formula & theory & conduction-band offset (SnO minus Sb$_{2}$PSe$_{2}$) [eV] \\
\hline
Sb$_{2}$PSe$_{2}$(20$\bar{1}$) (C2/m) with a tetragonal SnO(001) overlayer & ML-r2SCAN+rVV10 with HSE06 band edges & -0.29 \\